{"compound": "ThCuS3", "space_group": "Pna21", "method": "ML-r2SCAN", "mean electron mass [m_e]": 2.76}
{"compound": "Bi2 Ca3 Nb2 O26 Ti3 V3", "space_group": "P3", "method": "ML-r2SCAN", "mean electron mass [m_e]": 2.21}
{"compound": "Cs2NaMoI6", "space_group": "Fm-3m", "method": "ML-r2SCAN+U+rVV10", "mean electron mass [m_e]": 0.71}
{"compound": "Cs1 O6 Pu1 U1", "space_group": "Imma", "method": "ML-r2SCAN", "mean electron mass [m_e]": 9.3}
{"compound": "Br3 Ce1 Cl1", "space_group": "C2/m", "method": "ML-r2SCAN+rVV10", "mean electron mass [m_e]": 36}
{"compound": "Ca1 F6 Mn2", "space_group": "P-31m", "method": "ML-r2SCAN", "mean electron mass [m_e]": 0.57}
{"compound": "K1 P2 Se6 Y1", "space_group": "P212121", "method": "ML-r2SCAN+rVV10, without spin-orbit coupling, over all directions", "mean electron mass [m_e]": 1.63}
{"compound": "Ca1 F8 Na2 Zr1", "space_group": "I-4", "method": "ML-r2SCAN", "mean electron mass [m_e]": 22.8}
{"compound": "Br12 I3 Na1 Rb1 Zr4", "space_group": "Cmm2", "method": "ML-r2SCAN+rVV10", "mean electron mass [m_e]": 4.0}
{"compound": "Br4 Ga4 Os1", "space_group": "C2/c", "method": "ML-r2SCAN+rVV10", "mean electron mass [m_e]": 0.61}
{"compound": "Zn3Ge5Re4O6N10", "space_group": "R3m", "method": "ML-r2SCAN", "mean electron mass [m_e]": 0.90}
{"compound": "Ba1 O3 Rb4", "space_group": "P-1", "method": "ML-r2SCAN", "mean electron mass [m_e]": 0.45}